Estimated by a model fitted to DFT

| compound | symmetry | system | method | remark | result |
|---|---|---|---|---|---|
| zinc-blende GaAs | - | 0 state of Mg in interstitial configuration | surrogate HSE06 | - | migration enthalpy 1.22 eV |
| α-Al2O3 | - | C in place of one O atom next to Fe on the Al site | ML-HSE06 | shallow levels aren't counted | transition level above valence band (+2/+1) 2.71 eV |
| HfZrO4 | Pc | Sc on the Zr site next to a V_Zr vacancy, an ordered alloy | ML-predicted HSE06 | - | pair binding energy at total charge -3 0 eV |
| monoclinic HfO2 | - | aluminum at a hafnium site next to arsenic replacing a hafnium atom | ML-estimated HSE06 | - | fixed-charge binding energy (q = -4) -0.13 eV |
| α-quartz SiO2 | P3221 | F substituting for O and an interstitial Na atom on neighbouring sites | estimated HSE06 | - | energy gain upon F_O(+1) + Na_i(+1) → F_O–Na_i(+2) -1.07 eV |
| diamond cubic Si | Fd-3m | H at a site normally held by Si with substitutional Au on the Si site as its nearest neighbour | ML-predicted HSE06 | - | charge-conserving binding energy for Au_Si(+1) + H_Si(-1) → Au_Si–H_Si(0) 1.53 eV |
| 2H-MoS2 | P63/mmc | complex of a Ga_Mo substitution and substitutional oxygen on the sulfur sublattice | estimated HSE06 | - | binding energy evaluated at the conduction band's bottom 0.21 eV |
| bulk hexagonal BN | - | nearest-neighbour pair of As at a site normally held by N and one S atom in place of a host N atom | ML-estimated HSE06 | - | complex binding energy, As_N(+1) + S_N(+1) → As_N–S_N(+2) -0.69 eV |
| GeO2 | P3121 | +2 state of Mo interstitial, α-quartz | surrogate r2SCAN | - | long-range migration barrier 1.14 eV |
| ZnTe | F-43m | C migration by the interstitial mechanism, zinc-blende, charge -2 | ML-r2SCAN | - | energy barrier for diffusion (excluding formation) 0.77 eV |
| SnO2 | P42/mnm | Cd substituting Sn and migrating via a Sn vacancy in the -6 charge state, rutile | surrogate r2SCAN | - | energy barrier for diffusion (excluding formation) 2.1 eV |
| 3C-SiC | - | Zn_Si bound to a nearest-neighbour Si vacancy with charge -2 | ML-predicted HSE06 | - | hopping barrier for long-range diffusion 4.22 eV |
| GaSb | - | Sn_i in charge state 0, zinc-blende | surrogate r2SCAN | - | hopping barrier for long-range diffusion 0.82 eV |
| wurtzite GaN | - | Ga atom at an interstitial site beside a Mo atom occupying a Ga site | surrogate HSE06 | - | binding energy (positive if they attract) (Fermi level at the valence band's top) -2.87 eV |
| crystalline InGaZnO4, with Ga and Zn ordered in rows | - | complex of interstitial H and the Na-on-Ga substitution at nearest-neighbour separation | ML-predicted HSE06 | shallow levels aren't counted | location of ε(+1/0) above the valence band edge 0.42 eV |
| HfSiO4 | I41/amd | Al interstitial carrying total charge -1, zircon-type | ML-predicted r2SCAN | - | migration energy 0.96 eV |
| zinc-blende InP | F-43m | N on P's site next to Na on In's site | estimated HSE06 | - | binding energy of the pair in charge state -1 0.64 eV |
| bixbyite In2O3 | - | Hf_In-V_O pair | ML-HSE06 | shallow levels aren't counted | transition level above valence band (+3/+1) 2.38 eV |
| monoclinic ZrO2 | P21/c | nearest-neighbor pair of an oxygen interstitial and a rhenium atom occupying a zirconium site | surrogate HSE06 | - | binding energy (positive if they attract) (Re_Zr(+2) + O_i(-2) → Re_Zr–O_i(0)) 1.18 eV |
| zinc-blende ZnSe | - | Hf replacing a Zn atom paired with the Zn vacancy | estimated HSE06 | - | binding energy (positive if they attract) (Hf_Zn(+2) + v_Zn(-2) → Hf_Zn–v_Zn(0)) 1.62 eV |
| cuprite (Cu2O) | - | complex of Hf replacing a Cu atom and substitutional Si on the Cu sublattice | ML-HSE06 | - | binding energy with the Fermi level at mid-gap -0.17 eV |
| β-Si3N4 | - | lanthanum at a silicon site beside an indium atom occupying a silicon site | ML-estimated HSE06 | - | binding energy in the neutral charge state 0.8 eV |
| MgO | Fm-3m | nearest-neighbour pair of a single Cr interstitial and the Fe_Mg substitutional defect | ML-estimated HSE06 | shallow levels aren't counted | ε(+2/+1) − E_V 3.04 eV |
| β-Ga2O3 | - | nearest-neighbor pair of a Cu_i interstitial and a V_Ga vacancy | ML-HSE06 | - | defect-pair binding energy for v_Ga(-3) + Cu_i(+1) → v_Ga–Cu_i(-2) 2.91 eV |